Output of a DFT surrogate

Compound & Symmetry & System & Theory & Result \\
\hline
CaRh$_4$As$_2$ & P4$_2$/mnm & (211) face & ML-DFT (r2SCAN) & adsorption energy of H by r2SCAN -0.83 eV \\
Y$_2$MgN & P6$_3$/mmc & (0001) face & ML-RPBE & adsorption energy of O by RPBE -3.37 eV \\
Ti$_2$CS$_2$ & P-3m1 & (0001) face & ML-RPBE & adsorption energy of O by RPBE 2.11 eV \\
Mg$_6$FeIr$_3$Pb$_2$O$_{18}$ & I4$_1$md & (100) face & ML-RPBE & adsorption energy of N by RPBE 1.28 eV \\